Machine-learning estimates, not calculations

Na(110) bonded to rhombohedral oxyfluoride-type YOF(0001) was studied in ML-r2SCAN+rVV10 (remark: this method failed a lab check: a work of adhesion's change between two substrates), where its W_sep equals 0.46 J m⁻².
YGe(010) [Cmcm] on a BaCu4S3(011) [Cmcm] substrate was studied in ML-r2SCAN+rVV10 (remark: this method failed a lab check: work of separation), where its W_sep equals 1.69 J m⁻².
Within ML-r2SCAN+rVV10, P4/mbm YB4(001) on P63mc CdS(11-20) (remark: this method failed a lab check: work of separation) is found to have a W_sep of 2.14 J m⁻².
Within ML-r2SCAN+rVV10, CuAu3(110) [Pm-3m] on a Pt3Si(10-1) [C2/m] substrate is found to have a W_sep of 2.86 J m⁻².
Mo3Ge(100) [Pm-3n] on an AlTi4N3(0001) [P63/mmc] substrate was studied in ML-r2SCAN+rVV10, where its W_sep equals 4.92 J m⁻².
AlF3(01-12) [R-3c] on a SiO2(001) [I-42d] substrate was studied in ML-r2SCAN+rVV10, where its W_sep equals 2.73 J m⁻².
Pt(110) [Fm-3m] on a BaHBr(001) [P4/nmm] substrate was studied in ML-r2SCAN+rVV10 (remark: this method failed a lab check: work of separation), where its W_sep equals 0.87 J m⁻².
Pt3Sn(111) bonded to BaO-terminated cubic perovskite-type BaTiO3(001) was studied in ML-r2SCAN+rVV10 (remark: this method failed a lab check: a work of adhesion's change between two substrates), where its W_sep equals 0.86 J m⁻².
Within ML-r2SCAN+rVV10, Cmcm Zr3AlN(021) on I4/mmm Pt2Si(101) is found to have a W_sep of 3.94 J m⁻².
I4/mcm Ta2Si(101) on Pbca HfO2(001) was studied in ML-r2SCAN+rVV10 (remark: this method failed a lab check: work of separation), where its W_sep equals 2.24 J m⁻².
TiAl(101) on LiCl(001) (rock salt structure) was studied in ML-r2SCAN+rVV10 (remark: this method failed a lab check: a work of adhesion's change between two substrates), where its W_sep equals 0.37 J m⁻².
HoTe(100) [Fm-3m] on a TbHg(100) [Pm-3m] substrate was studied in ML-r2SCAN+rVV10, where its W_sep equals 1.66 J m⁻².